These calculated values have been blurred a little, so none is exact.

Note on In for Ge in the film (site 11, with 4 Ti, 2 Ge and 1 Si as neighbours) at a contact of amorphous Ti0.50(Si,Ge)0.50 on Si0.5Ge0.5, wide sample 4: segregation energy from the bulk with approximate HSE06 + spin-orbit coupling is about -1.19 eV.
Method: approximate HSE06 + spin-orbit coupling; property: hole barrier from the first layer into the second; structure: the junction between ZnSe0.25S0.75 and GaP0.75As0.25 on AlP(110); value: -1.0 eV.
Density functional theory with approximate hybrid DFT (HSE06) puts the migration barrier (in all three dimensions) for diffusion of interstitial Cl in zinc-blende ZnS (#216, 1+ charge state) at 1.1 eV.
Result for In for Si in plane 4 (site 1, with 4 Si as neighbours) at a contact of amorphous Pt0.50Si0.50 on Si, sample 1, approximate r2SCAN (VASP, relaxed) level, segregation energy from the bulk: 0.10 eV.
Approximate DFT (r2SCAN) puts the segregation energy (from the interior of GaAs) for a substitutional S impurity (As or P site) at the In0.5Ga0.5P/GaAs(001) interface (2D concentration of 1.56×10¹⁴ atoms per cm²) at about -0.21 eV.
The predicted transition level above valence band (+1/0) for the vacancy–Hf complex (V_{N}–Hf_{Al}) in aluminum nitride AlN, using approximate hybrid DFT (HSE06), is 2.97 eV.
With exchange and correlation described by approximate PBE0, the binding energy (positive if they attract) (Y_Al(0) + Zr_Al(0) → Y_Al–Zr_Al(0)) for the Zr–Y complex (Zr_{Al}–Y_{Al}) in aluminum nitride AlN is about 0.10 eV.
